Estimates, from a fitted model

CaAlH₂O₃Cl's ML-estimated highest phonon frequency is 2800 cm⁻¹.
VLuWO₇'s ML-estimated highest phonon frequency is 1000 cm⁻¹.